RhP2 (P21/c), O substituting for P (OP), at the defect's most favorable μ limit by ML-r²SCAN with HSE06 band edges (remark: further charges may be stable) → ΔE_f(q = +1) with the Fermi energy at the VBM 1.26 eV
Cs3Pb2US6 (C2/m) by ML-r²SCAN+rVV10 shifted to the HSE06 gap → birefringence (λ = 589 nm) 0.26